In Bi1.26Al0.74Te3 the ML-estimated ionization energy is 5.73 eV at room temperature.